monoclinic YMgGeAl (C2/m, No. 12) was studied in ML-r²SCAN, where its permittivity at 633 nm (ε1) equals 5.2.
ScHfSnN (P-3m1) was studied in ML-r²SCAN, where its permittivity at 633 nm (ε1) equals 1.2.
Ti8AlGa (P1) was studied in ML-r²SCAN, where its permittivity at 633 nm (ε1) equals 0.6.
Within ML-r²SCAN, Sc4Ag2GaAl (R-3m) is found to have a permittivity at 633 nm (ε1) of 0.1.
Within ML-r²SCAN, orthorhombic NiZrN (Pnma, No. 62) is found to have a permittivity at 633 nm (ε1) of 6.1.
TaBaNiGa (F-43m) was studied in ML-r²SCAN, where its permittivity at 633 nm (ε1) equals 3.3.
Within ML-r²SCAN, Hf3Pd2AgAl3 (P-62m) is found to have a permittivity at 633 nm (ε1) of -0.4.
orthorhombic Sr3AsO (Cmcm, No. 63) was studied in ML-r2SCAN+rVV10, where its permittivity at 633 nm (ε1) equals 6.2.
Within ML-r²SCAN, Ag2AuSb (Cmcm) is found to have a permittivity at 633 nm (ε1) of -9.0.
PtAu2In2Pb2 (C2/m) was studied in ML-r2SCAN+rVV10, where its permittivity at 633 nm (ε1) equals -13.3.
monoclinic Al8Si2B (C2/m, No. 12) was studied in ML-r²SCAN, where its permittivity at 633 nm (ε1) equals -18.5.
Within ML-r²SCAN, trigonal VAgF (P3m1, No. 156) is found to have a permittivity at 633 nm (ε1) of -3.6.
Within ML-r²SCAN, TaTi6NbAl3Rh5 (P1) is found to have a permittivity at 633 nm (ε1) of 1.8.
Within ML-r²SCAN, tetragonal Pd4ScCa3 (P4/mmm, No. 123) is found to have a permittivity at 633 nm (ε1) of -10.3.
Within ML-r²SCAN, monoclinic ZnBeIr2MgY (Cm, No. 8) is found to have a permittivity at 633 nm (ε1) of -2.9.
Zr2ScSe2 (R-3m) was studied in ML-r2SCAN+rVV10, where its permittivity at 633 nm (ε1) equals 0.6.